Surrogate-model predictions

According to ML-predicted r2SCAN+rVV10, Ge(100) grown on ZnGa₂O₄(100) has a work of separation W_sep of 1.54 J m⁻².
According to ML-predicted r2SCAN+rVV10, Rb₂O(111) grown on RbDyO₂(101̄1) has a work of separation W_sep of 0.47 J m⁻².
At the ML-predicted r2SCAN+rVV10 level, MoC(101̄0) grown on LaOF(001) (remark: this method failed a lab check: work of separation) shows a work of separation W_sep of 0.8 J m⁻².
At the ML-predicted r2SCAN+rVV10 level, W₂B(001) grown on ThRh₃(100) shows a work of separation W_sep of 6.63 J m⁻².
According to ML-predicted r2SCAN+rVV10, Pd(111) grown on PtSe₂(0001) has a work of separation W_sep of 1.8 J m⁻².
At the ML-predicted r2SCAN+rVV10 level, P63/mmc Os(0001) on Ccce AuSn4(110) shows a work of separation W_sep of 2.53 J m⁻².
According to ML-predicted r2SCAN+rVV10, ScRh₃(111) grown on Mn₂Au(110) has a work of separation W_sep of 3.65 J m⁻².
At the ML-predicted r2SCAN+rVV10 level, SrTl(110) grown on NbSi₂(101̄0) shows a work of separation W_sep of 1.86 J m⁻².
According to ML-predicted r2SCAN+rVV10, V₃B₂(100) grown on CaSnF₆(011̄2) (remark: this method failed a lab check: work of separation) has a work of separation W_sep of 2.42 J m⁻².
According to ML-predicted r2SCAN+rVV10, Ho(101̄0) grown on GaO₂H(100) (remark: this method failed a lab check: work of separation) has a work of separation W_sep of 2.52 J m⁻².
According to ML-predicted r2SCAN+rVV10, LiPd(0001) grown on Y₃TaO₇(110) (remark: this method failed a lab check: work of separation) has a work of separation W_sep of 1.43 J m⁻².
According to ML-predicted r2SCAN+rVV10, Sr(101̄0) grown on SrF₂(111) (remark: this method failed a lab check: work of separation) has a work of separation W_sep of 0.5 J m⁻².
At the ML-predicted r2SCAN+rVV10 level, Pd₃B(110) grown on NiB(010) shows a work of separation W_sep of 3.4 J m⁻².
According to ML-predicted r2SCAN+rVV10, MgPd(110) grown on Ca₂AsI(0001) (remark: this method failed a lab check: work of separation) has a work of separation W_sep of 0.33 J m⁻².
At the ML-predicted r2SCAN+rVV10 level, TbZn(111) grown on Nb(110) shows a work of separation W_sep of 3 J m⁻².
At the ML-predicted r2SCAN+rVV10 level, Pm-3m AuZn(111) on Pm-3m FeNi3(111) shows a work of separation W_sep of 3.12 J m⁻².